A single titanium impurity atom in indium (I4/mmm) was studied in ML-DFT (r2SCAN), where its heat of solution from its element equals 0.28 eV. Within ML-hybrid DFT (HSE06), Ni3(SeO3)3·H2O (P-1) is found to have an electronic permittivity of 3.33. Within ML-DFT (r2SCAN), BaScIn2 (P4/mmm) is found to have a bulk modulus of 41.3 GPa. GdFeS3 (gadolinium iron sulfide) (Pnma) was studied in ML-r2SCANh, where its predicted band gap equals 1.16 eV. Au in Cu at 700 K was studied in ML-DFT (r2SCAN), where its free energy of segregation to grain boundaries equals -0.32 eV. SrMn4Ga8 intermetallic (I4/mmm) was studied in ML-DFT (r2SCAN), where its formation energy equals -0.23 eV/atom. Within ML-r2SCAN+rVV10, CaAgScSe3 (calcium silver scandium selenide) (P21/m) is found to have a shear modulus of 23.9 GPa. A neutral O vacancy defect in Mg3TiO6 (magnesium titanium oxide) (R-3) (μ_O at the O-rich limit) was studied in ML-DFT (r2SCAN), where its formation energy equals 0.21 eV. BaMgHfO4 (Cm) was studied in ML-DFT (r2SCAN), where its electronic permittivity equals 3.82. A (110)-oriented surface of MgNb3Ir4 intermetallic (P4/mmm) was studied in ML-DFT (r2SCAN), where its surface energy equals 2.30 J/m2. Within ML-DFT (LDA), Ru15RhSi16 (ruthenium rhodium silicide) (C2/m) is found to have a bulk modulus of 278 GPa. Within ML-r2SCAN+U, CoSc2TiO6 (cobalt scandium titanium oxide) (R3) is found to have a hole mass of 14.0 m_e.